Values estimated by a neural network for materials that may not exist (not calculations).

- ScNi2 on GaN(000-1): ML-r2SCAN meta-GGA interfacial energy 0.57 J/m2
- MoNi3/AlAs (001) stack: ML-r2SCAN meta-GGA interfacial energy 0.96 J/m2
- Y2Au/GaP (001) stack: ML-r2SCAN meta-GGA interfacial energy -1.36 J/m2
- AuIn2/4H-SiC (000-1) stack: ML-r2SCAN meta-GGA interfacial energy 1.90 J/m2
- Sc3Si5 on ZnO(0001): ML-r2SCAN meta-GGA interfacial energy -4.64 J/m2
- CaGe2 on c-BN(001): ML-r2SCAN meta-GGA interfacial energy 3.38 J/m2
- Zr2Ga/InP (001) stack: ML-r2SCAN meta-GGA interfacial energy -0.79 J/m2
- AgZn/AlP (001) stack: ML-r2SCAN meta-GGA interfacial energy 0.91 J/m2
- NbO/InAs (001) stack: ML-r2SCAN meta-GGA interfacial energy -0.25 J/m2
- WSi2/β-Ga2O3 (-201) stack: ML-r2SCAN meta-GGA interfacial energy 0.25 J/m2
- Fe3Si/ZnO (000-1) stack: ML-r2SCAN meta-GGA interfacial energy 1.15 J/m2
- Pd3P on AlSb(001): ML-r2SCAN meta-GGA interfacial energy -0.04 J/m2
- TiSe on ZnO(0001): ML-r2SCAN meta-GGA interfacial energy -2.82 J/m2
- Nb3Rh on ZnTe(001): ML-r2SCAN meta-GGA interfacial energy 0.97 J/m2
- NbCr2/AlGaN2 (10-10) stack: ML-r2SCAN meta-GGA interfacial energy 1.40 J/m2
- Fe/InAlP2 (110) stack: ML-r2SCAN meta-GGA interfacial energy 3.37 J/m2
- InBi on ZnS(001): ML-r2SCAN meta-GGA interfacial energy 0.52 J/m2
- SrGe/ZnO (0001) stack: ML-r2SCAN meta-GGA interfacial energy -1.45 J/m2
- ZrRuSi/6H-SiC (000-1) stack: ML-r2SCAN meta-GGA interfacial energy 1.71 J/m2
- NbB2/CdS (10-10) stack: ML-r2SCAN meta-GGA interfacial energy 0.74 J/m2
- ScB2/β-Ga2O3 (100) stack: ML-r2SCAN meta-GGA interfacial energy -2.39 J/m2
- Ti5Ge3/diamond (001) stack: ML-r2SCAN meta-GGA interfacial energy 3.43 J/m2
- ScGa2/BeTe (110) stack: ML-r2SCAN meta-GGA interfacial energy 0.30 J/m2
- HfGe on InP(110): ML-r2SCAN meta-GGA interfacial energy 0.49 J/m2